Estimated by a model fitted to DFT

estimated r2SCAN gives nitrogen migration by the vacancy mechanism in SiC (space group F-43m) (3C, on C's site, paired with a vacancy of C, charge -2) a migration energy of 3.83 eV.
ML-predicted HSE06 predicts that the O_C-Se_C complex in diamond has a binding energy evaluated at the valence band's top of 0.43 eV.